Rough figures, taken from calculations and perturbed at random

Formula  Symmetry  Case  Functional  Migration energy (in all three dimensions) [eV]
Cu  Fm-3m  Ti_Cu + V_Cu complex, fcc  approximate r2SCAN  1.05